Surrogate-model predictions for known or invented materials.

an In$_{0.9375}$Al$_{0.0625}$As$_{0.1875}$P$_{0.8125}$/In$_{0.875}$Al$_{0.125}$As$_{0.3125}$P$_{0.6875}$ heterostructure grown on InP(001) was studied in ML-HSE06 + spin-orbit coupling (remark: this method failed a lab check), where its electron barrier from the first layer into the second equals 0.0 eV. Al0.5Ga0.5As0.25P0.75/InP on GaAs(001) was studied in ML-HSE06 + spin-orbit coupling (remark: this method failed a lab check), where its electron barrier from the first layer into the second equals -0.2 eV. Within ML-HSE06 + spin-orbit coupling, a MgSTe (25% Te)/Al$_{0.625}$Ga$_{0.375}$As$_{0.5}$Sb$_{0.5}$ heterostructure grown on Si(001) (remark: this method failed a lab check) is found to have an electron barrier from the first layer into the second of 0.0 eV. Within ML-HSE06 + spin-orbit coupling, an In$_{0.1875}$Al$_{0.6875}$Ga$_{0.125}$As$_{0.75}$Sb$_{0.25}$/Cd$_{0.4375}$Mg$_{0.5625}$S$_{0.4375}$Se$_{0.5625}$ heterostructure grown on Zn$_{0.625}$Cd$_{0.375}$Se(001) (remark: this method failed a lab check) is found to have an electron barrier from the first layer into the second of -0.5 eV. In0.125Ga0.875As0.125Sb0.875/AlAs on GaSb(001) was studied in ML-HSE06 + spin-orbit coupling (remark: this method failed a lab check), where its electron barrier from the first layer into the second equals 0.1 eV. a CdSe/ZnSeTe (81.25% Te) heterostructure grown on ZnTe(110) was studied in ML-HSE06 + spin-orbit coupling (remark: this method failed a lab check), where its electron barrier from the first layer into the second equals 1.0 eV. In0.5Al0.3125Ga0.1875As/Al0.3125Ga0.6875Sb on InP(001) was studied in ML-HSE06 + spin-orbit coupling (remark: this method failed a lab check), where its electron barrier from the first layer into the second equals 0.6 eV. an InGaAs (12.5% In)/AlGaAs (37.5% Al) heterostructure grown on GaAs$_{0.375}$P$_{0.625}$(001) was studied in ML-HSE06 + spin-orbit coupling (remark: this method failed a lab check), where its electron barrier from the first layer into the second equals 0.3 eV. Within ML-HSE06 + spin-orbit coupling, a ZnCdSe (18.75% Zn)/HgZnS (31.25% Hg) heterostructure grown on In$_{0.1875}$Ga$_{0.8125}$As(001) (remark: this method failed a lab check) is found to have an electron barrier from the first layer into the second of 0.1 eV. Within ML-HSE06 + spin-orbit coupling, an InAs/AlAsP (68.75% P) heterostructure grown on GaP(001) (remark: this method failed a lab check) is found to have an electron barrier from the first layer into the second of 0.4 eV. an In$_{0.3125}$Ga$_{0.6875}$As$_{0.75}$Sb$_{0.25}$/GaPSb (75% Sb) heterostructure grown on InP(001) was studied in ML-HSE06 + spin-orbit coupling (remark: this method failed a lab check), where its electron barrier from the first layer into the second equals 0.6 eV. Within ML-HSE06 + spin-orbit coupling, an AlAs/InAlAs (43.75% In) heterostructure grown on Si$_{0.5}$Ge$_{0.5}$(001) (remark: this method failed a lab check) is found to have an electron barrier from the first layer into the second of 0.1 eV.